Y6Mn2C in Fm-3m / ML-r2SCAN meta-GGA / compressional wave velocity: 4.4 km/s
MnAlZn<sub>6</sub> in P4/mmm, #123 / ML-r2SCAN meta-GGA / μ_0M_s: 0.29 T